# Neural-network predictions for known or invented materials (not calculations)

ML-HSE06 + spin-orbit coupling run on Al0.4375Ga0.5625As0.375P0.625/AlGaAs (12.5% Al) heterostructure (substrate: Ge(110)) (remark: this method failed a lab check) finished: band offset VBM(Al0.4375Ga0.5625As0.375P0.625) − VBM(Al0.125Ga0.875As) = -0.39 eV
ML-HSE06 + spin-orbit coupling run on Al0.875Ga0.125As0.875P0.125/In0.375Ga0.625As0.875P0.125 heterostructure (substrate: GaAs0.9375Sb0.0625(001)) (remark: this method failed a lab check) finished: band offset VBM(Al0.875Ga0.125As0.875P0.125) − VBM(In0.375Ga0.625As0.875P0.125) = -0.58 eV
ML-HSE06 + spin-orbit coupling run on Al0.1875Ga0.8125P/Al0.625Ga0.375As0.0625P0.9375 on Zn0.6875Cd0.3125S(001) (remark: this method failed a lab check) finished: band offset VBM(Al0.1875Ga0.8125P) − VBM(Al0.625Ga0.375As0.0625P0.9375) = 0.23 eV
ML-HSE06 + spin-orbit coupling run on InAsP (75% P)/AlAsSb (43.75% Sb) heterostructure (substrate: InAs0.5P0.5(110)) (remark: this method failed a lab check) finished: band offset VBM(InAs0.25P0.75) − VBM(AlAs0.5625Sb0.4375) = -0.27 eV
ML-HSE06 + spin-orbit coupling run on Hg0.6875Zn0.1875Cd0.125S0.1875Te0.8125/CdMgTe (50% Cd) heterostructure (substrate: CdTe(110)) (remark: this method failed a lab check) finished: band offset VBM(Hg0.6875Zn0.1875Cd0.125S0.1875Te0.8125) − VBM(Cd0.5Mg0.5Te) = 0.60 eV
ML-HSE06 + spin-orbit coupling run on InAlAs (62.5% In)/InAlAs (81.25% In) heterostructure (substrate: In0.875Al0.125As(001)) (remark: this method failed a lab check) finished: band offset VBM(In0.625Al0.375As) − VBM(In0.8125Al0.1875As) = -0.03 eV
ML-HSE06 + spin-orbit coupling run on InAs/In0.8125Ga0.1875As on InP(110) (remark: this method failed a lab check) finished: band offset VBM(InAs) − VBM(In0.8125Ga0.1875As) = 0.07 eV
ML-HSE06 + spin-orbit coupling run on In0.6875Ga0.3125As/Si0.09375Ge0.90625 on InP(001) (remark: this method failed a lab check) finished: band offset VBM(In0.6875Ga0.3125As) − VBM(Si0.09375Ge0.90625) = -0.52 eV
ML-HSE06 + spin-orbit coupling run on GaAs0.25Sb0.75/In0.25Al0.625Ga0.125As0.375Sb0.625 on In0.125Ga0.875As(001) (remark: this method failed a lab check) finished: band offset VBM(GaAs0.25Sb0.75) − VBM(In0.25Al0.625Ga0.125As0.375Sb0.625) = 0.31 eV
ML-HSE06 + spin-orbit coupling run on Hg0.25Zn0.75S0.5Te0.5/MgSSe (18.75% Se) heterostructure (substrate: Al0.1875Ga0.8125As(001)) (remark: this method failed a lab check) finished: band offset VBM(Hg0.25Zn0.75S0.5Te0.5) − VBM(MgS0.8125Se0.1875) = 1.98 eV
ML-HSE06 + spin-orbit coupling run on Zn0.5625Mg0.4375S0.5Se0.5/GaAs heterostructure (substrate: GaP(001)) (remark: this method failed a lab check) finished: band offset VBM(Zn0.5625Mg0.4375S0.5Se0.5) − VBM(GaAs) = -1.64 eV
ML-HSE06 + spin-orbit coupling run on InGaAs (75% In)/InAlP (62.5% In) heterostructure (substrate: InAs(110)) (remark: this method failed a lab check) finished: band offset VBM(In0.75Ga0.25As) − VBM(In0.625Al0.375P) = 0.35 eV
ML-HSE06 + spin-orbit coupling run on Al0.125Ga0.875As0.8125Sb0.1875/GaAs heterostructure (substrate: Ge(110)) (remark: this method failed a lab check) finished: band offset VBM(Al0.125Ga0.875As0.8125Sb0.1875) − VBM(GaAs) = 0.25 eV
ML-HSE06 + spin-orbit coupling run on AlAsSb (68.75% Sb)/In0.0625Al0.9375As0.5625Sb0.4375 heterostructure (substrate: InP(001)) (remark: this method failed a lab check) finished: band offset VBM(AlAs0.3125Sb0.6875) − VBM(In0.0625Al0.9375As0.5625Sb0.4375) = 0.24 eV
ML-HSE06 + spin-orbit coupling run on Al0.375Ga0.625As0.875P0.125/GaAs0.125P0.625Sb0.25 heterostructure (substrate: Hg0.25Mg0.75S(110)) (remark: this method failed a lab check) finished: band offset VBM(Al0.375Ga0.625As0.875P0.125) − VBM(GaAs0.125P0.625Sb0.25) = -0.35 eV
ML-HSE06 + spin-orbit coupling run on Zn0.5625Cd0.4375S0.625Te0.375/AlAs heterostructure (substrate: GaAs(001)) (remark: this method failed a lab check) finished: band offset VBM(Zn0.5625Cd0.4375S0.625Te0.375) − VBM(AlAs) = 0.11 eV
ML-HSE06 + spin-orbit coupling run on GaAs/AlGaSb (75% Al) heterostructure (substrate: In0.1875Ga0.8125Sb(110)) (remark: this method failed a lab check) finished: band offset VBM(GaAs) − VBM(Al0.75Ga0.25Sb) = 0.08 eV
ML-HSE06 + spin-orbit coupling run on HgMgTe (62.5% Hg)/CdS0.1875Se0.0625Te0.75 heterostructure (substrate: MgTe(110)) (remark: this method failed a lab check) finished: band offset VBM(Hg0.625Mg0.375Te) − VBM(CdS0.1875Se0.0625Te0.75) = 0.24 eV
ML-HSE06 + spin-orbit coupling run on InAlAs (31.25% In)/GeSn (6.25% Sn) heterostructure (substrate: Zn0.5625Mg0.4375Se(001)) (remark: this method failed a lab check) finished: band offset VBM(In0.3125Al0.6875As) − VBM(Ge0.9375Sn0.0625) = -1.01 eV
ML-HSE06 + spin-orbit coupling run on ZnMgSe (12.5% Zn)/GaAsSb (43.75% Sb) heterostructure (substrate: InP(001)) (remark: this method failed a lab check) finished: band offset VBM(Zn0.125Mg0.875Se) − VBM(GaAs0.5625Sb0.4375) = -2.06 eV
ML-HSE06 + spin-orbit coupling run on InGaAs (25% In)/AlAs heterostructure (substrate: In0.25Al0.75As(001)) (remark: this method failed a lab check) finished: band offset VBM(In0.25Ga0.75As) − VBM(AlAs) = 0.52 eV
ML-HSE06 + spin-orbit coupling run on In0.8125Al0.1875As0.75Sb0.25/In0.25Al0.5625Ga0.1875As0.25Sb0.75 heterostructure (substrate: GaSb(110)) (remark: this method failed a lab check) finished: band offset VBM(In0.8125Al0.1875As0.75Sb0.25) − VBM(In0.25Al0.5625Ga0.1875As0.25Sb0.75) = -0.15 eV
ML-HSE06 + spin-orbit coupling run on AlAsSb (87.5% Sb)/InAsSb (12.5% Sb) heterostructure (substrate: InAs0.8125Sb0.1875(110)) (remark: this method failed a lab check) finished: band offset VBM(AlAs0.125Sb0.875) − VBM(InAs0.875Sb0.125) = 0.03 eV
ML-HSE06 + spin-orbit coupling run on In0.1875Al0.125Ga0.6875As/GaSb heterostructure (substrate: InP(001)) (remark: this method failed a lab check) finished: band offset VBM(In0.1875Al0.125Ga0.6875As) − VBM(GaSb) = -0.79 eV